{"compound": "AlGe2K3Na2S8", "space_group": "C2", "method": "ML-GW (G0W0@r²SCAN)", "predicted energy gap [eV]": 4.80}
{"compound": "C18H36Lu2O18S6", "space_group": "P-1", "method": "ML-HSE", "predicted energy gap [eV]": 4.86}
{"compound": "Ag7Fr7O12Sc2Sn", "space_group": "Cmcm", "method": "ML-HSE", "predicted energy gap [eV]": 2.90}
{"compound": "Mg3O20Sr2Ta4V2", "space_group": "C2", "method": "ML-GW (G0W0@r²SCAN)", "predicted energy gap [eV]": 4.95}
{"compound": "ordered K0.875Na0.125Tl2AuO2", "space_group": "Cmc21", "method": "ML-DD-RSH-CAM with spin-orbit coupling", "predicted energy gap [eV]": 1.47}
{"compound": "Ba2O6PaPu", "space_group": "P21/c", "method": "ML-HSE", "predicted energy gap [eV]": 2.68}
{"compound": "CeHgK2Te4", "space_group": "I-4", "method": "ML-HSE", "predicted energy gap [eV]": 1.14}
{"compound": "AgO8PbS2", "space_group": "P-1", "method": "ML-HSE", "predicted energy gap [eV]": 2.12}